1. TaIr–β-Ga₂O₃(001) interface: ML-r2SCAN meta-GGA γ_int 0.85 J m⁻²
2. a-As₈Ge₄₄Se₄₈: ML-r2SCAN+rVV10 (remark: a learned potential made the glass) formation energy -0.11 eV per atom
3. film of CuPd(110) on MnP-structured PtSi(111): ML-r2SCAN+rVV10 (remark: this method failed a lab check) ideal work of separation (W_sep) 3.18 J m⁻²
4. C₁₀H₄N₂S₄ (No. 14): ML-HSE06 hybrid DFT estimated bandgap energy 2.71 eV
5. (103) Ca₇Ge₃N₂ surface (No. 139): ML-RPBE CO adsorption energy using the revised PBE functional of Hammer, Hansen and Nørskov -1.21 eV
6. YbHg(110)/rhombohedral InSe(0001): ML-r2SCAN+rVV10 (remark: this method failed a lab check) separation work 0.89 J m⁻²
7. MgS/HgMgS (6.25% Hg) heterostructure, (001) orientation, at the in-plane lattice constant of GaAs: ML-HSE06 + SOC (remark: this method failed a lab check) CBM of Hg₀.₀₆₂₅Mg₀.₉₃₇₅S relative to MgS -0.49 eV
8. bilayer of GaTe: ML-r2SCAN+rVV10 (remark: this method failed a lab check) interfacial work of separation 0.232 J m⁻²
9. CsSnC₄ (No. 191): ML-r2SCAN meta-GGA shear modulus μ 37.8 GPa
10. SrIn₃Ag₂₁Sb₅ (No. 166): ML-r2SCAN meta-GGA enthalpy of formation -0.06 eV per atom
11. I4/mmm Mn3Ga(112) on Fdd2 PdF4(010): ML-r2SCAN+rVV10 (remark: this method failed a lab check) separation work 5.19 J m⁻²
12. amorphous Mg40Al29Si22Sc9 oxide: an ML model of a learned potential density 2.86 g/cm³
13. Al₀.₃₁₂₅Ga₀.₆₈₇₅As₀.₃₁₂₅Sb₀.₆₈₇₅/AlSb heterostructure, (001) orientation, at the in-plane lattice constant of GaSb: ML-HSE06 + SOC (remark: this method failed a lab check) VBM of Al₀.₃₁₂₅Ga₀.₆₈₇₅As₀.₃₁₂₅Sb₀.₆₈₇₅ relative to AlSb 0.24 eV
14. BaNiSi₄O₁₀ (No. 3): ML-r2SCAN+U enthalpy of formation -2.95 eV per atom
15. ZrNi–AlP(001) interface: ML-r2SCAN meta-GGA γ_int 0.01 J m⁻²
16. Cs₃SiSb₃Te₅Se₃ (No. 160): ML-HSE06 hybrid DFT estimated bandgap energy 1.03 eV
17. SSb2Te4 (Pbam), (110) surface, from the bulk band edges: ML-HSE06 hybrid DFT ionization potential (IP) 4.81 eV
18. Al₂O₃ with a Mo₃Lu metal gate: ML-r2SCAN meta-GGA (remark: a learned potential made the glass; this method failed a lab check) effective gate work function φm,eff 3.57 eV
19. Mg₄GeB₂N₂ (No. 187): ML-r2SCAN meta-GGA intrinsic resistivity at 300 K 15.6 μΩ-cm
20. Nb₂Zn₃Ga₃ (No. 47): ML-r2SCAN meta-GGA estimated bandgap energy 0.00 eV
21. yttrium aluminium monoclinic (YAM), yttrium on the aluminum site: ML-HSE06 hybrid DFT (remark: further charges may be stable) acceptor ionization energy (-/0) 5.71 eV
22. amorphous Si75Mg16Ti9 oxide: ML-r2SCAN meta-GGA (remark: a learned potential made the glass) estimated gap with tail states 3.19 eV
23. Lu–ZnO(000-1) interface: ML-r2SCAN meta-GGA γ_int -7.10 J m⁻²
24. TmScPtAgSn2 (R3m): ML-HSE06 hybrid DFT (remark: 4f levels left out) estimated bandgap energy 0.00 eV